Machine-learning estimates, not calculations

ML-predicted r2SCAN+rVV10 run on Ni3Se2 (10-11) on a monoclinic Ga2O3 (100) substrate (remark: this method failed a lab check: work of separation) finished: work of separation (WoS) = 0.63 J m-2
ML-predicted r2SCAN+rVV10 run on In (101) on a PaAs (100) substrate finished: work of separation (WoS) = 1.24 J m-2
ML-predicted r2SCAN+rVV10 run on BeTe (110) on a Sb2AsS2 (20-1) substrate finished: work of separation (WoS) = 0.27 J m-2
ML-predicted r2SCAN+rVV10 run on RuAl (110) on a CuInTe2 (110) substrate (remark: this method failed a lab check: work of separation) finished: work of separation (WoS) = 2.01 J m-2
ML-predicted r2SCAN+rVV10 run on Mg2Si (111) on a Cu2MgSiS4 (010) substrate finished: work of separation (WoS) = 0.66 J m-2
ML-predicted r2SCAN+rVV10 run on Ta (110) on a CdSnAs2 (110) substrate (remark: this method failed a lab check: work of separation) finished: work of separation (WoS) = 2.72 J m-2
ML-predicted r2SCAN+rVV10 run on R-3m GaGeTe(0001) on I4/mmm Ba2ZrS4(001) finished: work of separation (WoS) = 0.28 J m-2
ML-predicted r2SCAN+rVV10 run on TaB2 (10-12) on a ZrGe2 (010) substrate finished: work of separation (WoS) = 3.35 J m-2
ML-predicted r2SCAN+rVV10 run on CoSi2 (110) on a MgO2H2 (0001) substrate (remark: this method failed a lab check: work of separation) finished: work of separation (WoS) = 0.42 J m-2
ML-predicted r2SCAN+rVV10 run on NdSe (100) on a Rh2S3 (010) substrate (remark: this method failed a lab check: work of separation) finished: work of separation (WoS) = 1.9 J m-2
ML-predicted r2SCAN+rVV10 run on cubic GeTe (110) on a cubic GaN (110) substrate finished: work of separation (WoS) = 0.75 J m-2
ML-predicted r2SCAN+rVV10 run on Ir4Si5 (001) on a PbF4 (001) substrate (remark: this method failed a lab check: work of separation) finished: work of separation (WoS) = 3.79 J m-2
ML-predicted r2SCAN+rVV10 run on NiGe (101) on a CoSi (110) substrate finished: work of separation (WoS) = 3.04 J m-2
ML-predicted r2SCAN+rVV10 run on AlAs (100) on a RuS2 (100) substrate finished: work of separation (WoS) = 1.75 J m-2
ML-predicted r2SCAN+rVV10 run on PbCl2 (001) on a La2GeI2 (0001) substrate finished: work of separation (WoS) = 0.25 J m-2
ML-predicted r2SCAN+rVV10 run on PaAs (100) on a SrSnO3 (010) substrate (remark: this method failed a lab check: work of separation) finished: work of separation (WoS) = 2.97 J m-2
ML-predicted r2SCAN+rVV10 run on Al (100) on a LaTe (100) substrate finished: work of separation (WoS) = 1.23 J m-2
ML-predicted r2SCAN+rVV10 run on YNi2 (111) on a CdF2 (111) substrate (remark: this method failed a lab check: work of separation) finished: work of separation (WoS) = 2.22 J m-2
ML-predicted r2SCAN+rVV10 run on P4/mmm CuAu(110) on P-3m1 TiSe2(0001) finished: work of separation (WoS) = 1.02 J m-2
ML-predicted r2SCAN+rVV10 run on RbTmO2 (10-14) on a La2SiO5 (100) substrate finished: work of separation (WoS) = 1.26 J m-2
ML-predicted r2SCAN+rVV10 run on Cmce Ga(100) on I4/mmm NbGa3(001) finished: work of separation (WoS) = 2.3 J m-2
ML-predicted r2SCAN+rVV10 run on P6/mmm TaB2(0001) on Pm-3m HoMg(110) finished: work of separation (WoS) = 3.82 J m-2
ML-predicted r2SCAN+rVV10 run on PdGa (100) on a BaO (100) substrate (remark: this method failed a lab check: work of separation) finished: work of separation (WoS) = 0.89 J m-2
ML-predicted r2SCAN+rVV10 run on α-W (100) on an IrGe4 (0001) substrate finished: work of separation (WoS) = 4.52 J m-2